| formula | space group | functional | formation energy with spin-orbit coupling [eV/atom] |
|---|---|---|---|
| Zr₅ZnSb₂ | I4/mcm, No. 140 | ML-DFT (r2SCAN) | -0.68 |